Output of a DFT surrogate for real and hypothetical materials (not simulated directly)

Ga₂Sc₄N (I4/mmm); ML-r2SCAN; C13 49 GPa
Sr3CuAg (C2/m); ML-r2SCAN+rVV10; C13 14 GPa
Ga₄AgNi₃Y₂ (P-4m2); ML-r2SCAN; C13 104 GPa
Li4Sr3Ge4 (Immm); ML-r2SCAN+rVV10; C13 20 GPa
Zn₂Ba₃O₄F₂ (I4/mmm); ML-r2SCAN; C13 51 GPa
Pt₃Sc₂Si₂ (C2/m); ML-r2SCAN; C13 118 GPa
LaZrSi₂Ga₂ (P-6m2); ML-r2SCAN; C13 60 GPa
Sc2Rh3Ga (Pmm2); ML-r2SCAN; C13 116 GPa
Co₃Zn₂VO₈ (P1); ML-r2SCAN+U; C13 141 GPa
Hf4S5 (Pca21); ML-r2SCAN+rVV10; C13 71 GPa
ScAl3Ge7Pd (Imm2); ML-r2SCAN; C13 57 GPa
Ga₄Zn₁₂YLa₇ (Pmm2); ML-r2SCAN; C13 40 GPa
HfSbPO₇ (P321); ML-r2SCAN; C13 67 GPa
Fe₄NaRbAs₄ (P4/mmm); ML-r2SCAN; C13 24 GPa
C₄H₈Cl₂Pd₂S (P-1); ML-r2SCAN+rVV10; C13 11 GPa
Mg₃SiIr₈Pd₁₂ (P4mm); ML-r2SCAN; C13 170 GPa